Estimates from a network trained on simulations for materials that may not exist:

ML-r²SCAN run on amorphous SiO2/HfO2 with an oxide layer of 50% Hg and 50% Sr (remark: a learned potential made the glass; this method failed a lab check; the HfO2 is largely crystalline) finished: Vt shift = -1.068 V
ML-r²SCAN run on amorphous SiO2/HfO2 with an oxide layer of 75% La and 25% W (remark: a learned potential made the glass; this method failed a lab check; the HfO2 is largely crystalline) finished: Vt shift = -0.503 V
ML-r²SCAN run on SrO_x-inserted amorphous SiO₂/HfO₂ at a cation dose of 3.6×10¹⁴ cm⁻² (remark: a learned potential made the glass; this method failed a lab check; the HfO2 is largely crystalline) finished: Vt shift = -1.148 V
ML-r²SCAN run on amorphous SiO₂/HfO₂ stack with an oxide layer whose cations are 50% europium and 50% thulium (remark: a learned potential made the glass; this method failed a lab check; the HfO2 is largely crystalline) finished: Vt shift = -0.353 V